Sc4Ru2AlF (space group R-3m) was studied in ML-DFT (r2SCAN), where its Im ε<sub>inter</sub> at ħω = 0.5 eV equals 62.
Within ML-DFT (r2SCAN), Sr<sub>2</sub>Rh<sub>4</sub>USi<sub>3</sub> (space group P-4m2, no. 115) is found to have a universal anisotropy index (5G_V/G<sub>R</sub> + K<sub>V</sub>/K<sub>R</sub> − 6) of 0.277.
CuFe2O2F4 (space group P42/mnm) was studied in ML-r²SCAN+U shifted to the HSE06 gap, where its photovoltaic efficiency limit of a 0.5 μm film from direct optical transitions equals 0.6 %.
CaGeAsP (space group Cc, no. 9) was studied in ML-DFT (r2SCAN), where its zero-point vibrational energy equals 35.2 meV per atom.